Within ML-r2SCAN+rVV10, cubic gallium antimonide (111)A on cubic magnesium ditelluride (110) (remark: this method failed a lab check) is found to have an ideal work of separation of 0.89 J/m^2. La2SbAgP2 (space group I213) was studied in ML-r²SCAN, where its shear modulus equals 37.6 GPa. A neutral uranium-site vacancy (v_U) in U2V2O11 (uranyl pyrovanadate) (space group P21/c) (U-rich limit) was studied in ML-r²SCAN, where its formation energy equals 14.84 eV. The (10-11) surface plane of La2Mg7 (space group R-3m) was studied in ML-r²SCAN, where its work function Φ equals 3.24 eV. bilayer WCl2 was studied in ML-r2SCAN+rVV10 (remark: this method failed a lab check), where its W_sep equals 0.225 J/m^2. melt-quenched amorphous Ga0.2Ge0.36Se0.44 was studied in ML-r²SCAN (remark: a learned potential made the glass), where its static k value equals 17.9. A zinc-site vacancy (VZn) in ZnBeS2 (space group I-42d) (in the growth limit that most favours this defect) was studied in ML-r2SCAN with HSE06 band edges (remark: further charges may be stable), where its formation energy with the Fermi level at midgap equals 0.71 eV. U/B site exchange in UB6O12 (space group P-1) (charge: 0) was studied in ML-r2SCAN+U, where its E_f (close antisite pair) equals 3.99 eV. bilayer MgP2Se6 was studied in ML-r2SCAN+rVV10 (remark: this method failed a lab check), where its W_sep equals 0.239 J/m^2. Mg5Cu4 (space group R-3c) was studied in ML-r²SCAN, where its Drude plasma energy ħΩ_p equals 6.02 eV. Within ML-r²SCAN, the (110) surface plane of CaBaMg6 (space group P4/mmm) is found to have a work function Φ of 3.09 eV. Within ML-r²SCAN, ScRhLa4 (space group F-43m) is found to have a predicted energy gap of 0.00 eV. Within ML-r2SCAN with HSE06 band edges, the trinickel silicide–In2AsP(110) interface (remark: this method failed a lab check) is found to have a Schottky barrier height for electrons of -0.11 eV. Within ML-r²SCAN, Bi2Ga4S9 (space group P-3c1) is found to have a high-frequency dielectric constant of 9.4. amorphous Ga47Al47Ge6 oxide was studied in ML-r2SCAN with HSE06's shift (remark: a learned potential made the glass; this method failed a lab check), where its predicted Tauc gap equals 4.04 eV. Within ML-HSE06, Sr3Y(SN2)2F5 (space group Cm) is found to have a high-frequency dielectric constant of 2.90. Hf6Pb3C4 (space group P63/mmc) was studied in ML-r²SCAN, where its ΔH_f equals -0.78 eV per atom. Within an ML model of a dielectric-dependent hybrid with spin–orbit coupling, AgTa0.5Nb0.5O3/K0.5Na0.5Ta0.25Nb0.75O3 on SrTiO3(001) (remark: this method failed a lab check) is found to have a VBM of the first layer relative to the second layer of 0.80 eV. melt-quenched amorphous Sb0.1P0.05Se0.85 was studied in ML-r2SCAN+rVV10 (remark: a learned potential made the glass), where its density equals 4.39 g/cm³. Within ML-r²SCAN, Cd3InSn5Sb7 (space group R3m) is found to have a shear modulus of 17.6 GPa. Ru2GaAl (space group P4/mmm) was studied in ML-r²SCAN, where its Drude plasma energy ħΩ_p equals 7.30 eV. tin monoxide (001) with a zinc(0001) overlayer was studied in ML-r2SCAN+rVV10 (remark: this method failed a lab check), where its ideal work of separation equals 0.51 J/m^2. The (100) surface plane of Cd3ZnS4 (space group P-43m) (from the bulk band edges) was studied in ML-HSE06, where its VBM depth below vacuum equals 6.16 eV. Within ML-r²SCAN, DyAgSe2 (space group Cm) (remark: without LO-TO splitting) is found to have a maximum zone-center phonon frequency (no LO-TO splitting) of 186 cm⁻¹.